Predictions of a model fitted to DFT for real and hypothetical materials (not first-principles results).

- ordered In<sub>0.25</sub>Al<sub>0.75</sub>P in Pnma, temperature: 300 K: ML-DFT (r2SCAN) 90% quantile of the κ<sub>L</sub>-weighted phonon frequency distribution 166 cm⁻¹